According to an ML model of the study of adsorption in HSE06+D4 (starting from r2SCAN's structures), AgRh6B4(10-10) surface (P6/mmm, #191) has an adsorption energy of N by HSE06+D4 of -0.4 eV. At the ML model of the study of adsorption in HSE06+D4 (starting from r2SCAN+rVV10's structures) level, TaRu6Al5(100) surface (Cmmm, #65) shows an adsorption energy of CO by HSE06+D4 of -2.6 eV. At the ML model of the study of adsorption in HSE06 (starting from r2SCAN's structures) level, In3P(001) surface (Pnma, #62) shows an adsorption energy of O by HSE06 of 0.6 eV. According to ML-RPBE, YMgB2Ru6(10-2) surface (Pm, #6) has an adsorption energy of H by RPBE of -0.8 eV. According to ML-RPBE, Ti3MnN(130) surface (Cmcm, #63) has an adsorption energy of C by RPBE of 0.9 eV. At the ML-r²SCAN level, Ta12O29(001) surface (C2/m, #12) shows an adsorption energy of OH by r2SCAN of -1.3 eV. According to ML-r²SCAN, TiSc2C3(131) surface (C2/m, #12) has an adsorption energy of H by r2SCAN of -1.6 eV. At the ML model of the study of adsorption in HSE06+D4 (starting from r2SCAN+rVV10's structures) level, Cs2BeTe2(100) surface (Ibam, #72) shows an adsorption energy of O by HSE06+D4 of 1.3 eV. At the ML-RPBE level, Y2Si9B36C(010) surface (Cm, #8) shows an adsorption energy of N by RPBE of -0.8 eV. According to ML-RPBE, MgMo2GeC(112) surface (Cmcm, #63) has an adsorption energy of N by RPBE of -1.1 eV. At the ML-RPBE level, the (001) surface of ScTi6O4N4 (Pmmn) shows an adsorption energy of CO by RPBE of -0.4 eV. According to ML-r²SCAN, MnPd3(111) surface (Pm-3m, #221) has an adsorption energy of H2O by r2SCAN of -0.5 eV. At the ML-RPBE level, the (010) surface of Sc19P20 (P-1) shows an adsorption energy of N by RPBE of 0.1 eV. According to an ML model of the study of adsorption in HSE06 (starting from r2SCAN's structures), ZnSnAs2(110) surface (I-42d, #122) has an adsorption energy of S by HSE06 of 0.1 eV. According to an ML model of the study of adsorption in HSE06+D4 (starting from r2SCAN+rVV10's structures), Hg2ZnBeTe4(211) surface (I-42m, #121) has an adsorption energy of CO by HSE06+D4 of -0.5 eV. At the ML-r²SCAN level, Zn21FeCoPt7(112) surface (I4/mmm, #139) shows an adsorption energy of H by r2SCAN of -0.5 eV. According to an ML model of the study of adsorption in HSE06 (starting from r2SCAN's structures), SrCa2Cu3As3F3(001) surface (P2_1/m, #11) has an adsorption energy of Cl by HSE06 of -1.4 eV. According to an ML model of the study of adsorption in HSE06+D4 (starting from r2SCAN's structures), NiSi(111) surface (Cmcm, #63) has an adsorption energy of H by HSE06+D4 of -0.5 eV. At the ML-RPBE level, Li4MnSc3S8(110) surface (P-42m, #111) shows an adsorption energy of S by RPBE of 0.3 eV. According to ML-r²SCAN, the (151) surface of C3Nb2Si3 (Amm2) has an adsorption energy of N by r2SCAN of -1.0 eV. At the ML model of the study of adsorption in HSE06+D4 (starting from r2SCAN's structures) level, YS(111) surface (Fm-3m, #225) shows an adsorption energy of CO by HSE06+D4 of -1.9 eV. According to an ML model of the study of adsorption in HSE06 (starting from r2SCAN's structures), Pr2Ru3B5(121) surface (Ibam, #72) has an adsorption energy of H by HSE06 of -1.0 eV. According to ML-r²SCAN, the (111) surface of SbPd3 (Pm-3m) has an adsorption energy of OOH by r2SCAN of 3.8 eV. At the ML model of the study of adsorption in HSE06 (starting from r2SCAN's structures) level, NaSn3Se6(100) surface (C2/m, #12) shows an adsorption energy of OH by HSE06 of 1.0 eV.